Estimated by a model fitted to DFT

CoAl(110) (Pm-3m) on a Co2MnGa(111) (Fm-3m) substrate by ML-r2SCAN+rVV10 → W_sep 4.3 J/m^2
Ba2ZnAs2(010) (Ibam) on an AgGaTe2(101) (I-42d) substrate by ML-r2SCAN+rVV10 → W_sep 0.7 J/m^2
TiIr3(110) (Pm-3m) on a BaMoO3(100) (Pm-3m) substrate by ML-r2SCAN+rVV10 → W_sep 3.1 J/m^2
P4/mmm TiAl(101) on P63/mmc VP(10-10) by ML-r2SCAN+rVV10 → W_sep 3.3 J/m^2
HfTe2(0001) (P-3m1) on an YNi2(111) (Fd-3m) substrate by ML-r2SCAN+rVV10 → W_sep 1.7 J/m^2
TiSi2(010) (Fddd) on a TaAs(001) (I41md) substrate by ML-r2SCAN+rVV10 → W_sep 4.1 J/m^2
Co2MnSi(211) (Fm-3m) on a La2BiO2(103) (I4/mmm) substrate by ML-r2SCAN+rVV10 → W_sep 1.8 J/m^2
Nb2B3(010) (Cmcm) on an YbHg(100) (Pm-3m) substrate by ML-r2SCAN+rVV10 → W_sep 2.6 J/m^2
Ta4AlC3(0001) (P63/mmc) on a Li(111) (Im-3m) substrate by ML-r2SCAN+rVV10 → W_sep 2.1 J/m^2
Mo(110) (Im-3m) on a Ca3WO6(010) (P21/c) substrate by ML-r2SCAN+rVV10 (remark: this method failed a lab check: work of separation) → W_sep 2.2 J/m^2
CuAu3(110) (Pm-3m) on a Ba2MgWO6(100) (Fm-3m) substrate by ML-r2SCAN+rVV10 (remark: this method failed a lab check: work of separation) → W_sep 1.2 J/m^2
Nb(110) (Im-3m) on a BaAg5(11-21) (P6/mmm) substrate by ML-r2SCAN+rVV10 → W_sep 2.3 J/m^2
Fm-3m Ir(111) on Fm-3m Al(110) by ML-r2SCAN+rVV10 → W_sep 5 J/m^2
InTe(110) (Fm-3m) on a NbSe2(0001) (P63/mmc) substrate by ML-r2SCAN+rVV10 → W_sep 0.5 J/m^2
LaRh(001) (Cmcm) on an InGaP2(112) (P-4m2) [zincblende (110)] substrate by ML-r2SCAN+rVV10 (remark: this method failed a lab check: work of separation) → W_sep 2.1 J/m^2
Nb3S4(10-10) (P63/m) on a GdNbO4(110) (C2/c) substrate by ML-r2SCAN+rVV10 (remark: this method failed a lab check: work of separation) → W_sep 1.6 J/m^2